Estimates, from a fitted model

# ML-estimated formation enthalpy [eV/at.]; ML-estimated volume per atom V₀ [Å³]
BaUH4O6 is -2.2 12.26
intermetallic U9Au2 is -0.08 21.7
intermetallic Th5Fe3 is -0.12 24.1
dysprosium thorium titanium oxide (Dy2Th2Ti4O15) is -3.7 12.43
intermetallic PaPd0.2Pt4.8 is -0.68 17.07
hafnium uranium oxide (HfUO5) is -3.5 14.16
ThSiS4 is -1.6 23.5
Gd2O6U is -3.7 13.90